Estimated by a model fitted to DFT

formula	method	remark	work of separation [J/m²]
Fm-3m La(111) on Fm-3m TaN(100)	estimated r²SCAN+rVV10	-	2.46
hexagonal molybdenum phosphide (10-11) on top of tetragonal zinc fluoride (110)	estimated r²SCAN+rVV10	this method failed a lab check: work of separation	1
cubic LiZn (110) on top of rhombohedral LiPb (11-20)	estimated r²SCAN+rVV10	-	1.39
tetragonal titanium trialuminide (001) on top of cubic NdZn (100)	estimated r²SCAN+rVV10	-	2.95
hexagonal SrPd5 (0001) on top of cubic scandium monoselenide (100)	estimated r²SCAN+rVV10	-	2.67
hexagonal Ti2AlN (0001) on top of tetragonal indium (101)	estimated r²SCAN+rVV10	-	3.12
hexagonal Pt2B (0001) on top of tetragonal chromium dioxide (100)	estimated r²SCAN+rVV10	-	1.5
cubic HfRu (111) on top of hexagonal titanium silicon carbide (0001)	estimated r²SCAN+rVV10	-	4.88
cubic LiZn (100) on top of cubic xenon (100)	estimated r²SCAN+rVV10	this method failed a lab check: work of separation	0.17
Immm V3B4(001) on P63/mmc Ti3SiC2(0001)	estimated r²SCAN+rVV10	-	4.79
tetragonal V3B2 (110) on top of orthorhombic nickel ferrite (100) [spinel (110)]	estimated r²SCAN+rVV10	this method failed a lab check: work of separation	3.83
cubic tantalum (110) on top of rhombohedral barium hexafluorogermanate (11-20)	estimated r²SCAN+rVV10	this method failed a lab check: work of separation	0.77
P6/mmm LaZn5(10-10) on P6422 TaSi2(0001)	estimated r²SCAN+rVV10	-	3.07
Cmce CoGe2(110) on Immm Nb3B4(001)	estimated r²SCAN+rVV10	-	4.27
tetragonal diplatinum silicide (112) on top of orthorhombic tungsten ditelluride (001)	estimated r²SCAN+rVV10	-	0.76
tetragonal CoPt (001) on top of trigonal lead metaantimonate (11-20)	estimated r²SCAN+rVV10	this method failed a lab check: work of separation	2.47